| Formula | Space group | Theory | abs. cross section per particle volume (small sphere in water, 700–1350 nm) [μm²/μm³] |
|---|---|---|---|
| monoclinic Rh₃PdCo₂ | P2/m | ML-r²SCAN | 2.3 |
| orthorhombic GaCu₂Au | Pmmn | ML-r²SCAN | 2.7 |
| orthorhombic Sr₂₈Cu₉Sb₂Pd | Cmce | ML-r2SCAN+rVV10 | 8.2 |
| tetragonal CoPd₄AlSi | P4/mmm | ML-r²SCAN | 4.2 |
| Sr3Zr5Cu4Ni4B4 | Immm | ML-r²SCAN | 5.9 |
| tetragonal Hf₂TaPd | P4/mmm | ML-r²SCAN | 4.0 |
| tetragonal Sc₂PtAl₄Si₂ | I4/mmm | ML-r²SCAN | 5.7 |
| tetragonal ScGaSi | P4/mmm | ML-r²SCAN | 4.5 |
| tetragonal Ba₂Rh₂Cd | P4/mbm | ML-r²SCAN | 4.9 |
| tetragonal Pd₇Zn₃ | P4/mmm | ML-r²SCAN | 4.8 |
| Y3RhAu2In3 | P-62m | ML-r²SCAN | 6.3 |
| hexagonal Zr₃IrAl₃Si₂ | P6̄2m | ML-r²SCAN | 4.4 |
| cubic NiAlP | F4̄3m | ML-r²SCAN | 4.3 |
| Ni6Sb2P | P-62m | ML-r²SCAN | 5.3 |
| tetragonal SrLa₃Ti₈ | P4/m | ML-r²SCAN | 4.2 |
| orthorhombic Ti₆VRu₅ | Immm | ML-r²SCAN | 3.1 |